Estimates, from a fitted model

Columns: ML-estimated a-axis lattice constant [Å]; ML-estimated Debye θ [kelvin]
Sr2MnB2W2O12 (R-3m): 6.253 390
RbBe4Sb3 (R-3m): 4.139 250
CeISi2 (P-3m1): 4.355 230
Ag3C9S22 (P-3): 8.50 180
Ba0.92Sr0.08 (Fm-3m): 8.05 110
NaEuF4 (Fm-3m): 6.290 330
TaP2Co2 (I4/mmm): 3.821 430
TbMn2SiGe (I4/mmm): 4.026 400
LiEu2CBr3N2 (Fd-3m): 8.43 200
CeNbGe (P4/nmm): 4.181 240
Gd0.1Y0.9Ni3 (R-3m): 5.301 340
KCa0.98Tm0.02Br3 (Pm-3m): 6.34 180
Ba3LaInS6 (R-3c): 12.12 230
Fe0.86Co0.14Se (P4/nmm): 3.955 210
KBiRh (P4/nmm): 4.554 150
YbBe3 (Pm-3m): 4.819 440
Sn0.5Si0.5Se2 (P-3m1): 4.885 180
Ca3Fe2O8 (R-3m): 5.820 490
GaErPd2 (Fm-3m): 6.47 220
KNaMnO2 (I4/mmm): 4.260 360
Cr0.96Fe0.04 (Im-3m): 3.586 610
HfInSb2Pd2 (I-42d): 7.60 230
AlFe2B (P63/mmc): 4.656 610
Sm3Ni13B2 (P6/mmm): 5.006 390